Output of a DFT surrogate for possibly hypothetical materials (not first-principles results):

[ML-HSE06+SOC] Cd0.4375Mg0.5625S0.9375Se0.0625/Al0.375Ga0.625As on GaAs(001) (remark: this method failed a lab check): electron barrier from the first layer into the second = 0.44 eV
[ML-HSE06+SOC] Ga0.875In0.125As/Ga0.0625Al0.9375P, (001) orientation, at the in-plane lattice constant of GaAs (remark: this method failed a lab check): electron barrier from the first layer into the second = -0.15 eV
[ML-HSE06+SOC] InAs0.9375Sb0.0625/GaAs0.75Sb0.25 on InAs(001) (remark: this method failed a lab check): electron barrier from the first layer into the second = 0.27 eV
[ML-HSE06+SOC] Sn0.0625Ge0.9375/Si, (001) orientation, at the in-plane lattice constant of Si0.6875Ge0.3125 (remark: this method failed a lab check): electron barrier from the first layer into the second = -0.54 eV
[ML-HSE06+SOC] Al0.875In0.125Sb/InP, (001) orientation, at the in-plane lattice constant of InP (remark: this method failed a lab check): electron barrier from the first layer into the second = -0.54 eV
[ML-HSE06+SOC] In0.3125Al0.3125Ga0.375Sb/In0.8125Ga0.1875As0.4375Sb0.5625, (001) orientation, at the in-plane lattice constant of InP (remark: this method failed a lab check): electron barrier from the first layer into the second = -0.64 eV
[ML-HSE06+SOC] Zn0.8125Mg0.1875O/Al0.8125In0.1875N, (0001) orientation, at the in-plane lattice constant of Mg0.1875Zn0.8125O (remark: this method failed a lab check): electron barrier from the first layer into the second = 0.45 eV
[ML-HSE06+SOC] In0.25Ga0.75As0.3125Sb0.6875/Al0.75Ga0.25As0.875Sb0.125, (001) orientation, at the in-plane lattice constant of In0.5625Al0.4375P (remark: this method failed a lab check): electron barrier from the first layer into the second = 0.21 eV
[ML-HSE06+SOC] In0.25Ga0.75As0.3125Sb0.6875/Mg0.6875Cd0.3125Se, (001) orientation, at the in-plane lattice constant of Zn0.0625Cd0.9375Se (remark: this method failed a lab check): electron barrier from the first layer into the second = 0.34 eV
[ML-HSE06+SOC] GaSb/Hg0.0625Zn0.9375Se0.125Te0.875 on GaSb(001) (remark: this method failed a lab check): electron barrier from the first layer into the second = 0.34 eV
[ML-HSE06+SOC] In0.4375Ga0.5625As0.1875P0.8125/AlSb, (001) orientation, at the in-plane lattice constant of GaAs0.625P0.375 (remark: this method failed a lab check): electron barrier from the first layer into the second = -0.30 eV
[ML-HSE06+SOC] In0.625Ga0.375As/In0.375Ga0.625P on InP(001) (remark: this method failed a lab check): electron barrier from the first layer into the second = 0.58 eV